Calculated results with some random noise added

{"compound": "2H-WSe2", "space_group": "P63/mmc", "system": "vacant Se site beside N substituting for Se", "method": "approximate HSE06", "remark": "N_Se–v_Se(-2) has its parts in two layers", "stabilization energy of the pair in N_Se(-1) + v_Se(-1) → N_Se–v_Se(-2) [eV]": 0}
{"compound": "monoclinic ZrO2", "system": "1NN complex of a single O interstitial with a single O interstitial", "method": "approximate HSE06", "remark": "O_i–O_i(0) is lower with its parts further apart", "binding energy (positive if they attract) (O_i(0) + O_i(0) → O_i–O_i(0)) [eV]": 0.21}
{"compound": "o-HfO2", "space_group": "Pca21", "system": "Si on Hf's site next to Zr on Hf's site", "method": "approximate HSE06", "binding energy with pair and constituents neutral [eV]": 0.45}
{"compound": "α-quartz SiO2", "system": "complex of a single S atom replacing O and the Ge_Si substitutional defect at nearest-neighbour separation", "method": "approximate HSE06", "binding energy (positive if they attract) (Fermi level at mid-gap) [eV]": 0.87}
{"compound": "Hf0.5Zr0.5O2 in hafnia's polar orthorhombic form, with Hf and Zr in alternate (001) planes", "system": "single Sc atom replacing Hf paired with a single H interstitial at nearest-neighbour distance", "method": "approximate HSE06", "complex binding energy, Sc_Hf(-1) + H_i(-1) → Sc_Hf–H_i(-2) [eV]": -0.2}
{"compound": "β-Ga2O3", "system": "first-neighbour pair formed by C occupying one O site and Ti occupying one Ga site", "method": "approximate HSE06", "binding energy for E_F pinned at the conduction band's bottom [eV]": 1.08}
{"compound": "bixbyite In2O3", "system": "substitutional Al on the In sublattice paired with Al on the In site", "method": "approximate HSE06", "binding energy (positive if they attract) (between neutral defects) [eV]": -0.25}
{"compound": "diamond cubic Si", "system": "Sn_Si substitutional defect paired with an interstitial C atom at nearest-neighbour distance", "method": "approximate HSE06", "Fermi-level-dependent binding energy at the valence band's top [eV]": 0.46}
{"compound": "α-SnO", "space_group": "P4/nmm", "system": "Na replacing a Sn atom next to a vacancy on the Sn site", "method": "approximate HSE06", "neutral binding energy [eV]": -0.39}
{"compound": "α-Al2O3", "system": "single La atom replacing Al next to a vacancy left by a missing O atom", "method": "approximate HSE06", "remark": "a lower state of La_Al–v_O(+3) may be missing", "binding energy of the +3 complex [eV]": 1.68}